A fitted model's guesses for materials that may not exist (not simulated directly).

* IrSb (Pnma), (101) surface: ML-r²SCAN surface formation energy 0.89 J/m2
* Au3Pd deposited on HfSiO4: ML-r²SCAN (remark: a learned potential made the glass; this method failed a lab check) eWF 5.21 eV
* Ca0.5Pb0.5SnO3/YLuO3 on Ba0.5Sr0.5TiO3(001): an ML model of a dielectric-dependent hybrid + SOC (remark: this method failed a lab check) Ev(Ca0.5Pb0.5SnO3) - Ev(YLuO3) 0.23 eV
* orthorhombic perovskite CaKF3, Nb substituting for F (Nb_F): ML-DD-RSH-CAM (remark: further charges may be stable) (0/1-) charge transition level above the VBM 8.86 eV
* palmierite-type V2Sr3O8, vacancy on the vanadium sublattice (v_V), at the allowed chemical potentials that minimize its formation energy: ML-r2SCAN with HSE06 band edges (remark: further charges may be stable) formation energy with the Fermi level at midgap 4.09 eV
* amorphous SiO2/HfO2 with an oxide layer of 75% Al and 25% Ta: ML-r²SCAN (remark: a learned potential made the glass; this method failed a lab check; the HfO2 is largely crystalline) change in threshold voltage 0.147 V
* SnNiCu3Ge (P-3): ML-r2SCAN, quasi-harmonic to first order average linear CTE at room temperature (r2SCAN) 17.5 ppm/°C
* ZnxMg1−xTe (x = 0.875)/GaSb heterojunction grown on Al0.6875Ga0.3125Sb(001): ML-HSE06 + SOC (remark: this method failed a lab check) Ec(GaSb) - Ec(Zn0.875Mg0.125Te) -0.64 eV
* ML GaTe on a TiSe2 electrode: ML-r2SCAN+rVV10 unrelaxed work of separation W_sep 0.25 J/m2
* ZnCdAg4C2S8 (P-42m), V_Ag migration, ion charge: 1, path: the easiest: ML-r2SCAN on a learned potential's paths migration energy barrier 0.34 eV
* HgPbLi2F8 (P2/m): ML-r²SCAN me* 0.82 m_e
* AlBi2S4Br (C2/m): ML-r2SCAN+rVV10 isotopically pure average lattice thermal conductivity at room temperature (r2SCAN, BTE) 1.72 W m⁻¹ K⁻¹
* Rb2SeS2 (Cmc21): ML-DD-r2SCANH with spin-orbit coupling estimated energy gap 2.84 eV
* N (Fm-3m), (110) surface: ML-r²SCAN energy of adsorption of H2O (r²SCAN meta-GGA) -0.66 eV
* amorphous Zn11As9Te80: ML-r2SCAN with HSE06's shift (remark: a learned potential made the glass; this method failed a lab check) estimated Tauc-plot optical bandgap 0.62 eV
* TaPtCu4 (F-43m), Ta and Pt on each other's sites, charge: 0: ML-r²SCAN total energy change on exchanging the positions of two nearby atoms 1.33 eV
* Tl7Au36Te22 (Fm-3m), neutral Tl vacancy, Tl-rich: ML-r2SCAN+rVV10 formation energy E_f 1.09 eV
* MoMg3N4 (C2): ML-DD-RSH-CAM with spin-orbit coupling estimated energy gap 2.76 eV
* glassy 68.4HfO2·18.4Y2O3·13.2Al2O3: ML-r2SCAN+rVV10 (remark: a learned potential made the glass) energy of formation -3.69 eV atom⁻¹
* Ti0.8Y0.2O1.16N0.5/GaN gate stack: ML-r2SCAN with hybrid band edges (remark: a learned potential made the glass; this method failed a lab check) conduction band offset (barrier for electrons) 0.22 eV
* CrB/ZnO(10-10) interface: ML-r2SCAN with HSE06 band edges (remark: this method failed a lab check) φBn -0.10 eV
* Sc2Ca3O6 (Pc), (010) surface: ML-r²SCAN E_vac − E_VBM 5.19 eV
* ZnS1−xTex (x = 0.375)/AlxGa1−xAs (x = 0.3125) heterojunction grown on Ge(001): ML-HSE06 + SOC (remark: this method failed a lab check) Ec(Al0.3125Ga0.6875As) - Ec(ZnS0.625Te0.375) 0.04 eV
* GaAs1−xPx (x = 0.625)/Al0.3125Ga0.6875P0.625Sb0.375 heterojunction grown on GaAs(001): ML-HSE06 + SOC (remark: this method failed a lab check) Ev(GaAs0.375P0.625) - Ev(Al0.3125Ga0.6875P0.625Sb0.375) -0.33 eV